| Compound | Space group | Theory | Bulk modulus K [GPa] |
|---|---|---|---|
| Mg4Sc2CuPt | Cmcm | ML-r2SCAN | 67 |
| ScSb | Cmcm | ML-r2SCAN | 70 |